Values estimated by a neural network for possibly hypothetical materials

- In<sub>0.75</sub>Ga<sub>0.25</sub>As<sub>0.5</sub>P<sub>0.5</sub>/InAs interface, coherently strained to (001)-oriented GaAs: ML-HSE06+SOC (remark: this method failed a lab check) hole barrier from the first layer into the second -0.36 eV
- MgBeCd<sub>2</sub>As<sub>4</sub> (I-4, No. 82): ML-r²SCAN+rVV10 shear modulus 21.7 GPa
- AlNiGe (F-43m, No. 216), neutral nickel-site vacancy, Ni-rich conditions: ML-DFT (r2SCAN) defect formation energy 1.45 eV
- Sc<sub>0.6</sub>Tb<sub>0.4</sub>O<sub>1.5</sub> in contact with GaAs: ML-r²SCAN with hybrid band edges (remark: a learned potential made the glass; this method failed a lab check; 4f levels left out) electron barrier 1.96 eV